Predictions of a model fitted to DFT for real and hypothetical materials (not first-principles results).

Within ML-r2SCAN with HSE06's shift, amorphous Hf53Al33Ta14 oxide (remark: a learned potential made the glass; this method failed a lab check) is found to have a predicted Tauc gap of 5.10 eV.
Within ML-r2SCAN with HSE06's shift, amorphous Te-S-Ga (27 at.% S and 11 at.% Ga, balance Te) (remark: a learned potential made the glass; this method failed a lab check) is found to have a predicted Tauc gap of 0.60 eV.
amorphous Co49Nb20Zr20Hf11 oxide was studied in ML-r2SCAN with HSE06's shift (remark: a learned potential made the glass; this method failed a lab check), where its predicted Tauc gap equals 4.14 eV.
Within ML-r2SCAN with HSE06's shift, amorphous lithium silicon zirconium oxide (Li0.39Si0.37Zr0.24O1.415) (remark: a learned potential made the glass; this method failed a lab check) is found to have a predicted Tauc gap of 5.72 eV.
amorphous silicon lithium potassium oxide (Si0.58Li0.25K0.17O1.37) was studied in ML-r2SCAN with HSE06's shift (remark: a learned potential made the glass; this method failed a lab check), where its predicted Tauc gap equals 6.19 eV.
amorphous hafnium aluminum tantalum zirconium oxide (Hf0.44Al0.39Ta0.09Zr0.08O1.85) was studied in ML-r2SCAN with HSE06's shift (remark: a learned potential made the glass; this method failed a lab check), where its predicted Tauc gap equals 5.19 eV.
amorphous Ba53Ni47 oxynitride with 47% N was studied in ML-r2SCAN with HSE06's shift (remark: a learned potential made the glass; this method failed a lab check), where its predicted Tauc gap equals 2.77 eV.
amorphous In51Cu49 oxide was studied in ML-r2SCAN with HSE06's shift (remark: a learned potential made the glass; this method failed a lab check), where its predicted Tauc gap equals 2.32 eV.
Within ML-r2SCAN with HSE06's shift, amorphous aluminum silicon hafnium titanium oxide (Al0.33Si0.33Hf0.27Ti0.07O1.835) (remark: a learned potential made the glass; this method failed a lab check) is found to have a predicted Tauc gap of 4.55 eV.
amorphous AlHfYON (20.1 at.% Al, 13.3 at.% Hf, 6.8 at.% Y, 45.4 at.% O and 14.3 at.% N) was studied in ML-r2SCAN with HSE06's shift (remark: a learned potential made the glass; this method failed a lab check), where its predicted Tauc gap equals 4.23 eV.
amorphous LaHfON (33.8 at.% La, 9.5 at.% Hf, 30.6 at.% O and 26.1 at.% N) was studied in ML-r2SCAN with HSE06's shift (remark: a learned potential made the glass; this method failed a lab check), where its predicted Tauc gap equals 2.88 eV.
amorphous Hf67Sc33 oxide was studied in ML-r2SCAN with HSE06's shift (remark: a learned potential made the glass; this method failed a lab check), where its predicted Tauc gap equals 5.45 eV.
Within ML-r2SCAN with HSE06's shift, amorphous Se-As-Ge (14 at.% As and 8 at.% Ge, balance Se) (remark: a learned potential made the glass; this method failed a lab check) is found to have a predicted Tauc gap of 1.61 eV.
amorphous Hf40B34Cu16Sc10 oxide was studied in ML-r2SCAN with HSE06's shift (remark: a learned potential made the glass; this method failed a lab check), where its predicted Tauc gap equals 4.64 eV.
Within ML-r2SCAN with HSE06's shift, amorphous Bi52Pb38W10 oxide (remark: a learned potential made the glass; this method failed a lab check) is found to have a predicted Tauc gap of 3.03 eV.
amorphous barium germanium oxide (Ba0.71Ge0.29O1.29) was studied in ML-r2SCAN with HSE06's shift (remark: a learned potential made the glass; this method failed a lab check), where its predicted Tauc gap equals 4.34 eV.